Estimated by a model fitted to DFT

According to surrogate r2SCAN+rVV10, the Ti(0001) [P6₃/mmc]/CaZn₂P₂(0001) [P3̄m1] interface (remark: this method failed a lab check: work of separation) has an ideal work of separation (W_sep) of 2.7 J m⁻².
According to surrogate r2SCAN+rVV10, the CaAg(010) [Cmcm]/Hf₂Te(001) [C2/m] interface has an ideal work of separation (W_sep) of 1 J m⁻².